Machine-learning estimates, not calculations

## monoclinic HfO₂, yttrium dopant on a hafnium site complexed with a lithium interstitial defect
estimated hybrid DFT (HSE06) results
pair binding energy (EF = Ev + Eg/2, positive if bound): 0.32 eV

## wurtzite AlN (space group P63mc), Ge on Al's site next to interstitial Na
ML-predicted hybrid DFT (HSE06) results
pair binding energy ((Ge_Al-Naᵢ)′ formed from Ge_Al′ + Naᵢ• + e⁻, positive if bound): 1.3 eV

## monoclinic ZrO2 (space group P21/c), C on Zr's site next to interstitial Cu
estimated hybrid DFT (HSE06) results
pair binding energy ((C_Zr-Cuᵢ)••• formed from C_Zr• + Cuᵢ••, positive if bound): 1.31 eV

## alpha-quartz SiO₂, carbon dopant on a silicon site complexed with a strontium dopant on a silicon site
ML-predicted hybrid DFT (HSE06) results
pair binding energy ((C_Si-Sr_Si)•• formed from C_Si• + Sr_Si•, positive if bound): 1.8 eV